Surrogate-model predictions

{"formula": "alpha-Al2O3", "sg": "R-3c", "case": "As occupying one Al site next to the Ta-on-Al substitution", "xc": "ML-estimated HSE06", "remark": "shallow levels aren't counted", "(+4/+2) level measured from the valence band maximum [eV]": 2.71}
{"formula": "beta-Ga2O3", "case": "Sn_Ga substitution paired with a Cl atom at an interstitial site", "xc": "ML-HSE06", "binding energy of the complex formed via Sn_Ga(+1) + Cl_i(-1) → Sn_Ga–Cl_i(0) [eV]": 0.62}
{"formula": "HfO2", "sg": "P21/c", "case": "Ti atom at an interstitial site [+3], monoclinic", "xc": "ML-r2SCAN", "migration barrier [eV]": 2.64}
{"formula": "SiGe, ordered as zinc blende (the real alloy is random)", "case": "C_Si-K_i pair", "xc": "ML-predicted HSE06", "E_B (neutral) [eV]": 0.03}
{"formula": "CdTe", "case": "S on interstitial sites in the +2 charge state, zinc-blende", "xc": "ML-r2SCAN", "activation energy for migration [eV]": 0.68}
{"formula": "diamond", "case": "interstitial Ag atoms [+1]", "xc": "ML-r2SCAN", "hopping barrier for long-range diffusion [eV]": 2.9}
{"formula": "bromellite (BeO)", "case": "iron in place of one beryllium atom beside a C_O substitution", "xc": "ML-predicted HSE06", "fixed-charge binding energy (q = +1) [eV]": 2.1}
{"formula": "Y2O3", "sg": "Ia-3", "case": "interstitial S diffusion, bixbyite, charge 0", "xc": "surrogate r2SCAN", "long-range migration barrier [eV]": 1.21}